Crystal	Space group	Case	Method	Remark	Result
Mg2ZnS3	Imm2	-	ML-HSE	-	estimated band gap 4.02 eV
amorphous ZrO<sub>2</sub> covered by GaTa	-	-	ML-r²SCAN	a learned potential made the glass; this method failed a lab check	effective work function 4.04 eV
NaMg12CP	Ima2	-	ML-HSE	-	estimated band gap 0.00 eV
GaIn<sub>7</sub>O<sub>12</sub>	C2/c	Ga_In–In_Ga double antisite, charge: 0	ML-r²SCAN	-	energy to exchange two nearby atoms 0.15 eV
zinc(II) sulfide (ZnS)	F-43m	(110)-oriented surface	ML-r²SCAN+rVV10	-	ionization energy 6.32 eV
AuMg	Cmcm	-	ML-r²SCAN	-	phonon-limited resistivity at 300 K 6.9 μΩ cm
O<sub>14</sub>Si<sub>4</sub>V<sub>2</sub>Zn<sub>3</sub>	Fdd2	for T = 300 K	ML-r²SCAN+U	-	isotopically pure lattice thermal conductivity 2.30 W/(m K)
copper (Cu)	-	dilute solid solution of yttrium	ML-r²SCAN	-	heat of solution from its element 1.07 eV
Br<sub>3</sub>HgK	Cmc2<sub>1</sub>	-	ML-HSE	-	estimated band gap 2.74 eV
amorphous Y<sub>0.41</sub>Si<sub>0.39</sub>La<sub>0.2</sub>O<sub>1.695</sub>	-	-	ML-r²SCAN	a learned potential made the glass	formation energy -3.47 eV/atom
Mo<sub>2</sub>N<sub>5</sub>Y	Pnma	-	ML-r²SCAN	-	energy of formation -0.79 eV/atom
amorphous Si55Cu45 oxynitride with 64% N	-	-	ML-r²SCAN+rVV10	a learned potential made the glass	density 3.80 g/cm³
In0.1875Al0.5625Ga0.25N/Al0.25Ga0.75N on GaN(10−10)	-	-	ML-HSE06+SOC	this method failed a lab check	hole barrier from the first layer into the second -0.07 eV
tricalcium disilicate (Ca<sub>3</sub>Si<sub>2</sub>O<sub>7</sub>)	P2<sub>1</sub>/c	(10-1)-oriented surface, from the bulk band edges	ML-r²SCAN	-	ionization energy 6.54 eV
K3P5O14	P31m	-	ML-r²SCAN	-	static permittivity 5.72
AgS<sub>2</sub>	Pa-3	(100)-oriented surface	ML-RPBE	-	adsorption energy of OH by RPBE 0.96 eV
Fe<sub>6</sub>Hf<sub>5</sub>Mo	Cmmm	-	ML-r²SCAN	-	estimated band gap 0.00 eV
Ge<sub>2</sub>MnTe<sub>4</sub>	R-3m	-	ML-GGA-PBEsol	-	phonon-limited resistivity at 300 K 88 μΩ cm
amorphous Ge<sub>0.5</sub>As<sub>0.03</sub>Sb<sub>0.09</sub>S<sub>0.38</sub>	-	-	an ML model of a learned potential	-	density 4.07 g/cm³
C14H24O2	P21	-	ML-r²SCAN	-	static permittivity 3.62
Ge<sub>4</sub>Zr<sub>5</sub>	P-1	(011)-oriented surface	ML-r²SCAN	-	work function 3.84 eV
CrGe<sub>3</sub>Y	P6<sub>3</sub>/mmc	migration of the Ge interstitial, path: the easiest	ML-r²SCAN on a learned potential's paths	-	migration barrier 0.25 eV
In in Ru at 600 K	-	-	ML-r²SCAN	-	free energy of segregation to grain boundaries -0.74 eV
AsInOS<sub>2</sub>	Pccn	As_O–O_As double antisite, charge: 0	ML-r²SCAN+rVV10	-	energy to exchange two nearby atoms 3.23 eV